Estimated by a model fitted to DFT

{"formula": "fluorite CaF2", "case": "vacancy-mediated Cl_F (V_F partner) in the +3 charge state", "xc": "ML-r2SCAN", "migration barrier [eV]": 1.83}
{"formula": "rutile GeO2", "case": "nearest-neighbour pair of a single N atom replacing O and one Cr atom in an interstitial position", "xc": "ML-estimated HSE06", "remark": "shallow levels aren't counted", "+2/+1 thermodynamic level (from VBM) [eV]": 1.79}
{"formula": "ZrSiO4", "sg": "I41/amd", "case": "+1 state of the As_O-V_O pair, zircon-type", "xc": "surrogate r2SCAN", "energy barrier for diffusion (excluding formation) [eV]": 2.69}
{"formula": "monoclinic HfO2", "case": "Br_O-Mg_Hf complex", "xc": "ML-estimated HSE06", "binding energy (positive if they attract) (Fermi level at the host's own trapped hole's level) [eV]": 1.29}
{"formula": "wurtzite AlN", "sg": "P63mc", "case": "interstitial Fe directly beside Zn on the Al sublattice", "xc": "ML-predicted HSE06", "binding energy with pair and constituents neutral [eV]": 3.5}
{"formula": "alpha-Al2O3", "sg": "R-3c", "case": "Be on Al's site next to Zr on Al's site", "xc": "surrogate HSE06", "fixed-charge binding energy for Be_Al(-1) + Zr_Al(0) → Be_Al–Zr_Al(-1) [eV]": 0.37}
{"formula": "quartz (SiO2)", "sg": "P3221", "case": "nearest-neighbor pair of a Cu interstitial and a Mg_Si substitution", "xc": "surrogate HSE06", "binding energy (positive if they attract) (between neutral defects) [eV]": 7.02}
{"formula": "4H-SiC", "case": "Au occupying one C site and a vacant C site side by side", "xc": "surrogate HSE06", "defect-pair binding energy for Au_C(0) + v_C(+2) → Au_C–v_C(+2) [eV]": 1.99}
{"formula": "C", "case": "Y_C-V_C pair in the 0 charge state, diamond-cubic", "xc": "ML-predicted r2SCAN", "migration energy [eV]": 9.5}
{"formula": "bixbyite In2O3", "case": "Si on the In site next to Ti at an In site", "xc": "estimated HSE06", "binding energy when E_F lies at the host's own trapped hole's level [eV]": -0.03}
{"formula": "Y2O3", "case": "Ga_O with a neighbouring V_O with charge -1, bixbyite", "xc": "surrogate HSE06", "migration energy [eV]": 2.71}
{"formula": "silicon", "case": "interstitially diffusing N with charge 0", "xc": "surrogate r2SCAN", "hopping barrier for long-range diffusion [eV]": 1}
{"formula": "hafnon (HfSiO4)", "case": "C on O's site next to interstitial N", "xc": "ML-estimated HSE06", "equilibrium binding energy at the conduction band's bottom [eV]": -1.23}
{"formula": "β-Ga2O3", "case": "yttrium atom occupying a gallium site beside calcium in place of one gallium atom", "xc": "estimated HSE06", "charge-conserving binding energy for Ca_Ga(0) + Y_Ga(0) → Ca_Ga–Y_Ga(0) [eV]": 0.09}
{"formula": "C-type Sc2O3", "case": "Y on the Sc sublattice paired with Y at a site normally held by Sc at nearest-neighbour distance", "xc": "estimated HSE06", "remark": "shallow levels aren't counted", "0/-2 level relative to the VBM [eV]": 5.59}
{"formula": "2H-WS2", "sg": "P63/mmc", "case": "vacancy on the S sublattice paired with substitutional Cl on the S site at nearest-neighbour distance", "xc": "ML-predicted HSE06", "binding energy evaluated at the conduction band's bottom [eV]": 0.5}
{"formula": "rutile SnO2", "case": "-2 state of S interstitial", "xc": "surrogate HSE06", "diffusion barrier [eV]": 0.48}
{"formula": "rutile TiO2", "case": "complex of Ga replacing a Ti atom and a Na_i interstitial", "xc": "ML-predicted HSE06", "binding energy associated with Ga_Ti(-1) + Na_i(+1) → Ga_Ti–Na_i(0) [eV]": 0.16}
{"formula": "wurtzite GaN", "case": "Lu at a site normally held by Ga and one C atom in place of a host N atom on neighbouring sites", "xc": "surrogate HSE06", "equilibrium binding energy at mid-gap [eV]": -0.42}
{"formula": "wurtzite ZnO", "case": "Cu substituting for Zn and the Ag_Zn substitutional defect on neighbouring sites", "xc": "ML-predicted HSE06", "neutral complex dissociation energy [eV]": 0.26}
{"formula": "c-BAs", "case": "nearest-neighbor pair of a Mn atom at an interstitial site and a Fe_i interstitial", "xc": "ML-predicted HSE06", "remark": "shallow levels aren't counted", "+1/0 thermodynamic level (from VBM) [eV]": 1.26}
{"formula": "monoclinic ZrO2", "case": "Bi in interstitial configuration with charge +5", "xc": "surrogate HSE06", "diffusion barrier [eV]": 2.26}
{"formula": "YOF", "case": "Mn interstitial carrying total charge +2, rhombohedral", "xc": "ML-r2SCAN", "long-range migration barrier [eV]": 1.36}
{"formula": "β-Si3N4", "case": "nearest-neighbour configuration of O at a site normally held by N and a single C interstitial", "xc": "ML-predicted HSE06", "binding energy in the neutral charge state [eV]": 2.88}
{"formula": "tetragonal SrTiO3", "case": "N on O's site next to interstitial O", "xc": "ML-estimated HSE06", "complex binding energy for total charge +3 [eV]": 1}
{"formula": "zinc-blende ZnSe", "case": "nearest-neighbor pair of an extra, interstitial Na atom and Mo replacing a Zn atom", "xc": "surrogate HSE06", "remark": "shallow levels aren't counted", "E(+3/+2) − E_VBM [eV]": 0.2}
{"formula": "La2O3", "case": "P_O–V_O pair with charge +1, hexagonal", "xc": "surrogate r2SCAN", "migration energy [eV]": 1.51}
{"formula": "fluorite-type CoSi2", "case": "Mo_Si with a neighbouring V_Si", "xc": "ML-r2SCAN", "long-range migration barrier [eV]": 2.13}
{"formula": "zinc-blende CdTe", "case": "Cr_i interstitial beside aluminum in place of one cadmium atom", "xc": "ML-HSE06", "binding energy (positive if they attract) (Fermi level at the valence band's top) [eV]": -0.55}
{"formula": "InGaZnO4", "sg": "P2/m", "case": "Al_Zn-K_Zn complex, an ordered alloy", "xc": "ML-estimated HSE06", "binding energy with pair and constituents neutral [eV]": 2.8}
{"formula": "In0.5Ga0.5As, with In and Ga in alternate (001) planes (the real alloy is mostly random)", "case": "Sn on In's site next to interstitial C", "xc": "ML-predicted HSE06", "Fermi-level-dependent binding energy at mid-gap [eV]": 0.23}
{"formula": "zinc-blende ZnS", "case": "interstitial C atom and the F-on-S substitution on neighbouring sites", "xc": "ML-estimated HSE06", "binding energy (positive if they attract) (F_S(+1) + C_i(-2) → F_S–C_i(-1)) [eV]": 2.88}